monolayer WSi2N4 supported on Mg(0001) | ML-r2SCAN+rVV10 | unrelaxed work of adhesion 0.21 J m⁻²
monolayer WS2 supported on HfTe2 | ML-r2SCAN+rVV10 | unrelaxed work of adhesion 0.26 J m⁻²
monolayer ZrS2 supported on CoSi2(110) | ML-r2SCAN+rVV10 | unrelaxed work of adhesion 0.78 J m⁻²
monolayer GaSe on Cu3Au(111) | ML-r2SCAN+rVV10 | unrelaxed work of adhesion 0.56 J m⁻²
monolayer BiOI supported on Td-WTe2 | ML-r2SCAN+rVV10 | unrelaxed work of adhesion 0.21 J m⁻²
monolayer SnO supported on Al(110) | ML-r2SCAN+rVV10 | unrelaxed work of adhesion 0.63 J m⁻²
monolayer SnO supported on Ti(0001) | ML-r2SCAN+rVV10 | unrelaxed work of adhesion 1.74 J m⁻²
monolayer WSi2N4 on Ga(010) | ML-r2SCAN+rVV10 | unrelaxed work of adhesion 0.26 J m⁻²
monolayer SnSe2 supported on ZrSiTe | ML-r2SCAN+rVV10 | unrelaxed work of adhesion 0.26 J m⁻²
monolayer PtSe2 supported on Fe(110) | ML-r2SCAN+rVV10 | unrelaxed work of adhesion 1.81 J m⁻²
monolayer ZrNCl supported on Cd(0001) | ML-r2SCAN+rVV10 | unrelaxed work of adhesion 0.36 J m⁻²
monolayer Sb2Te3 supported on ZrSiTe | ML-r2SCAN+rVV10 | unrelaxed work of adhesion 0.28 J m⁻²
monolayer WSe2 supported on ZrSiS | ML-r2SCAN+rVV10 | unrelaxed work of adhesion 0.31 J m⁻²
monolayer WSSe (Se side down) supported on VTe2 | ML-r2SCAN+rVV10 | unrelaxed work of adhesion 0.29 J m⁻²
monolayer PtSe2 supported on NiSi2(111) | ML-r2SCAN+rVV10 | unrelaxed work of adhesion 0.72 J m⁻²
monolayer PbI2 on Co(0001) | ML-r2SCAN+rVV10 | unrelaxed work of adhesion 0.59 J m⁻²